{"compound": "GaPSe3S", "space_group": "P1", "method": "ML-r2SCAN and r2SCAN+rVV10", "static ε_r": 9.0}
{"compound": "Pd7SnBi2P2", "space_group": "I4/mmm", "method": "ML-r2SCAN", "formation energy [eV per atom]": -0.41}
{"compound": "interface of BiYO₃ with SrₓPb₁₋ₓHfO₃ (x = 0.5) on a (001) Ba₀.₅Ca₀.₅HfO₃ substrate", "method": "an ML model of a dielectric-dependent hybrid + spin-orbit coupling", "remark": "this method failed a lab check", "valence band offset (BiYO₃ relative to Sr₀.₅Pb₀.₅HfO₃) [eV]": 0.24}
{"compound": "strontium calcium tin sulfide Sr₂CaSn₉S₁₂", "space_group": "P1̄", "method": "ML-r2SCAN", "remark": "without LO-TO splitting", "highest phonon wavenumber at q = 0 (without LO–TO splitting) [cm^-1]": 300}
{"compound": "interface of KTaO₃ with KₓNa₁₋ₓTaO₃ (x = 0.5) on a (001) K₀.₅Ag₀.₅TaO₃ substrate", "method": "an ML model of a dielectric-dependent hybrid + spin-orbit coupling", "remark": "this method failed a lab check", "valence band offset (KTaO₃ relative to K₀.₅Na₀.₅TaO₃) [eV]": -0.02}
{"compound": "monolayer ZrS3 on Cu(111)", "method": "ML-r2SCAN+rVV10 with HSE06 band edges", "remark": "this method failed a lab check", "n-SBH [eV]": 0.15}
{"compound": "copper gold fluoride CuAuF₄", "space_group": "P1̄", "system": "(1 3 2)-oriented surface, from the bulk band edges", "method": "ML-r2SCAN", "ionization potential (IP) [eV]": 7.43}
{"compound": "amorphous Hf₂₂Se₁₉S₅₉ (at.%)", "method": "ML-r2SCAN+rVV10", "remark": "a learned potential made the glass", "Young's modulus [GPa]": 31.8}
{"compound": "YGa3N4", "space_group": "Cm", "system": "N vacancy", "method": "ML-DD-RSH-CAM", "remark": "further charges may be stable", "transition level ε(0/1-) measured from the VBM [eV]": 2.99}
{"compound": "amorphous Al₇₄W₂₆ (at.%, ρ = 2.448 g/cm³)", "method": "ML-r2SCAN+rVV10", "remark": "a learned potential made the glass", "formation energy [eV per atom]": 0.25}
{"compound": "amorphous Si₀.₉Zr₀.₁O₁.₃₆N₀.₄₃", "method": "ML-r2SCAN with HSE06's shift", "remark": "a learned potential made the glass; this method failed a lab check", "estimated Tauc bandgap E_g [eV]": 4.47}
{"compound": "HfSi on O-terminated diamond(001)", "method": "ML-r2SCAN with HSE06 band edges", "remark": "this method failed a lab check", "n-SBH [eV]": 3.14}
{"compound": "Ti₂MnBRhO₈", "space_group": "Ccc2", "method": "ML-r2SCAN+U", "formation energy [eV per atom]": -2.57}
{"compound": "interface of InP with GaAs₁₋ₓSbₓ (x = 0.125) on a (001) In₀.₁₂₅Al₀.₈₇₅As substrate", "method": "ML-HSE06 + spin-orbit coupling", "remark": "this method failed a lab check", "conduction band offset (GaAs₀.₈₇₅Sb₀.₁₂₅ relative to InP) [eV]": 0.04}
{"compound": "amorphous Si₀.₆Al₀.₃₂La₀.₀₈O₀.₉₄N₀.₅₇", "method": "ML-r2SCAN", "remark": "a learned potential made the glass", "formation energy [eV per atom]": -2.28}
{"compound": "LuMgFe8B2", "space_group": "P6/mmm", "method": "ML-r2SCAN", "remark": "without LO-TO splitting", "highest phonon wavenumber at q = 0 (without LO–TO splitting) [cm^-1]": 618}
{"compound": "CoFeGe₂O₆", "space_group": "C2/c", "method": "ML-r2SCAN+U", "remark": "without LO-TO splitting", "highest phonon wavenumber at q = 0 (without LO–TO splitting) [cm^-1]": 818}
{"compound": "rubidium praseodymium telluride RbPrTe₄", "space_group": "P4/nbm", "method": "ML-r2SCAN+rVV10", "modulus of rigidity (G) [GPa]": 17.6}
{"compound": "La₂Si₄N₇", "space_group": "P1", "system": "neutral point defect V_{N}, N-rich", "method": "ML-r2SCAN", "ΔE_f [eV]": 3.71}
{"compound": "CuPd(110) on Bi2O3(010) (bismite structure)", "method": "ML-r2SCAN+rVV10", "remark": "this method failed a lab check", "work of separation (WoS) [J/m²]": 0.96}
{"compound": "ordered Hf₀.₅Zr₀.₅Co₂", "space_group": "F4̄3m", "method": "ML-r2SCAN", "room-temperature resistivity [μΩ-cm]": 29.5}
{"compound": "ordered BeGe₀.₅Si₀.₅P₂", "space_group": "I4̄", "method": "ML-r2SCAN", "modulus of rigidity (G) [GPa]": 74}
{"compound": "MgNb₂P₂O₁₁", "space_group": "C2/c", "system": "at 300 K", "method": "ML-r2SCAN", "isotopically pure lattice thermal conductivity [W/mK]": 3.9}
{"compound": "interface of Zn₀.₁₈₇₅Cd₀.₈₁₂₅S₀.₆₂₅Se₀.₃₇₅ with Si₁₋ₓGeₓ (x = 0.90625) on a (001) ZnSe substrate", "method": "ML-HSE06 + spin-orbit coupling", "remark": "this method failed a lab check", "conduction band offset (Si₀.₀₉₃₇₅Ge₀.₉₀₆₂₅ relative to Zn₀.₁₈₇₅Cd₀.₈₁₂₅S₀.₆₂₅Se₀.₃₇₅) [eV]": 0.50}